Surrogate-model predictions

Re on In's site next to Ti on In's site in bixbyite In2O3 (space group Ia-3) was studied in surrogate HSE06, where its neutral binding energy equals -0.24 eV.
Within estimated r2SCAN, vacancy-assisted Mo on N sites (with V_N) in WC-type TaN is found to have an energy barrier for diffusion (excluding formation) of 4.9 eV.
Within surrogate HSE06, a complex of fluorine replacing an oxygen atom and tantalum on the aluminum site in α-Al2O3 is found to have a E_B (neutral) of 1.8 eV.
One S atom in place of a host O atom and one La atom in place of a host Zr atom on neighbouring sites in HfZrO4 (space group Pc) (an ordered alloy) was studied in ML-predicted HSE06, where its equilibrium binding energy at the host's own trapped hole's level equals 0.96 eV.
Within ML-HSE06, a complex of the Cd-on-Hf substitution and the H interstitial at nearest-neighbour separation in monoclinic HfO2 (space group P21/c) is found to have a charge-neutral pair binding energy of 5.09 eV.
Within ML-predicted HSE06, Cd on Ga's site next to Ti on Ga's site in wurtzite GaN (remark: shallow levels aren't counted) is found to have a +1/0 thermodynamic level (from VBM) of 0.06 eV.
A single Li interstitial in the first coordination shell of Re at a site normally held by Ga in zinc-blende GaAs (space group F-43m) was studied in ML-predicted HSE06 (remark: shallow levels aren't counted), where its transition level above valence band (+2/+1) equals 0.28 eV.
Within surrogate HSE06, the 1NN complex of F substituting for O with one Cl atom in place of a host N atom in Si2N2O (space group Cmc21) is found to have a pair binding energy at total charge -1 of 0.81 eV.
Within ML-DFT-HSE06, C substituting for N adjacent to a vanadium interstitial defect in 2H-AlN is found to have a binding energy for neutral pair from neutral constituents (isolated defects minus complex) of 3.89 eV.
F on O's site next to interstitial vanadium (V, which isn't a vacancy) in α-SnO (space group P4/nmm) was studied in ML-estimated HSE06, where its binding energy (positive if they attract) (F_O(+1) + vanadium_i(+3) → F_O–vanadium_i(+4)) equals -0.59 eV.
H_int in Pt (space group Fm-3m) (fcc) was studied in estimated r2SCAN, where its migration energy equals 0.67 eV.
Within surrogate HSE06, interstitial Cl in the first coordination shell of Sr substituting for W in 2H-WSe2 (remark: shallow levels aren't counted) is found to have a transition level above valence band (0/-1) of 0.5 eV.